ML-r2SCAN gives monoclinic Y4TaN5 (C2/m) an incompressibility of 200 GPa.
ML-r2SCAN predicts that tetragonal Sr3Ca5ZnAg2 (P4/mmm) has an incompressibility of 21.8 GPa.